Rough figures, taken from calculations and perturbed at random

Within approximate HSE06, a niobium-on-titanium substitution paired with an yttrium-on-titanium substitution (NbTi–YTi) in anatase TiO₂ in I4₁/amd, No. 141 is found to have a pairing energy (Nb_Ti⁺¹ + Y_Ti⁻¹ ⇌ (Nb_Ti-Y_Ti)⁰, positive if bound) of -0.2 eV.